Surrogate-model predictions

According to ML-predicted r²SCAN+rVV10, I4/mcm Ta2Si(101) on Pm-3m PrMg(100) has a W_sep of 2.7 J/m^2.
At the ML-predicted r²SCAN+rVV10 level, a bcc Na(110)/orthorhombic TiGe2(010) stack shows a W_sep of 1.1 J/m^2.
According to ML-predicted r²SCAN+rVV10, an orthorhombic Pt2Ge3(201)/orthorhombic Sr3GeO(010) stack (remark: this method failed a lab check: work of separation) has a W_sep of 1.5 J/m^2.
At the ML-predicted r²SCAN+rVV10 level, Fm-3m Co2FeAl(111) on P-6m2 InSe(0001) (remark: this method failed a lab check: work of separation) shows a W_sep of 1.4 J/m^2.
At the ML-predicted r²SCAN+rVV10 level, P63/mmc NiAs(10-10) on Cmcm CaPtO3(110) (remark: this method failed a lab check: work of separation) shows a W_sep of 2.2 J/m^2.
According to ML-predicted r²SCAN+rVV10, F-43m CdS(110) on F-43m TiPtGe(110) has a W_sep of 2 J/m^2.
At the ML-predicted r²SCAN+rVV10 level, a rhombohedral Ni3C(10-14)/hexagonal MgB2(0001) stack shows a W_sep of 4.6 J/m^2.
At the ML-predicted r²SCAN+rVV10 level, Fm-3m K2PdCl6(111) on R-3m Bi2Te3(0001) shows a W_sep of 0.2 J/m^2.
According to ML-predicted r²SCAN+rVV10, a cubic LaH2(110)/orthorhombic TiSi(001) stack has a W_sep of 1.6 J/m^2.
According to ML-predicted r²SCAN+rVV10, a hexagonal MgB2(10-10)/cubic SrTl(110) stack has a W_sep of 1.9 J/m^2.
According to ML-predicted r²SCAN+rVV10, a MAX-phase Ti2GaN(0001)/cubic ScB12(111) stack has a W_sep of 8.5 J/m^2.
According to ML-predicted r²SCAN+rVV10, an orthorhombic PtSi(100)/tetragonal Ti2N(210) stack has a W_sep of 3.8 J/m^2.
At the ML-predicted r²SCAN+rVV10 level, a cubic TiIr3(111)/orthorhombic YAlO3(110) stack (remark: this method failed a lab check: work of separation) shows a W_sep of 1.8 J/m^2.
According to ML-predicted r²SCAN+rVV10, a hexagonal NiAs(10-11)/tetragonal Th2N2Te(101) stack (remark: this method failed a lab check: work of separation) has a W_sep of 1.5 J/m^2.
At the ML-predicted r²SCAN+rVV10 level, Fm-3m Al(111) on Pmn21 Cu2MgSiS4(010) (remark: this method failed a lab check: work of separation) shows a W_sep of 0.7 J/m^2.
At the ML-predicted r²SCAN+rVV10 level, P63/mmc WB2(0001) on Fm-3m SrF2(111) (remark: this method failed a lab check: work of separation) shows a W_sep of 0.7 J/m^2.